Crystal, Symmetry, System, Functional, Remark, Result
amorphous Ti85Fe15 oxide, -, -, ML-r²SCAN+rVV10, a learned potential made the glass, formation energy -3.13 eV/atom
VAu2 on AlGaN2(0001), -, -, ML-r²SCAN with HSE06 band edges, this method failed a lab check, electron barrier 1.57 eV
La3BePS7, P63, at 300 K, ML-r2SCAN, -, isotopically pure lattice thermal conductivity 2.04 W/(m K)
NaHf3In, Cmcm, -, "ML-r²SCAN+rVV10, from the Fermi surface", -, mean plasma frequency 2.57 eV